Within ML-r2SCAN+rVV10, Sc3PtS2 (space group Immm) is found to have a bulk over shear modulus of 2.1.
Zr5As2Te2 (space group Cmce) was studied in ML-r²SCAN, where its bulk over shear modulus equals 2.1.
Within ML-r²SCAN, CdZrO3 (space group Imma) is found to have a bulk over shear modulus of 2.3.
Sm3NiSi2 (space group Cmcm) was studied in ML-r²SCAN, where its bulk over shear modulus equals 1.9.
Zn5Si (space group C2/m) was studied in ML-r²SCAN, where its bulk over shear modulus equals 3.5.
Zr5Ru4Al (space group P4/mmm) was studied in ML-r²SCAN, where its bulk over shear modulus equals 2.2.
Hf3Nb2Pt (space group P4/mmm) was studied in ML-r²SCAN, where its bulk over shear modulus equals 3.7.
V3Mo2Ru (space group Cmmm) was studied in ML-r²SCAN, where its bulk over shear modulus equals 2.4.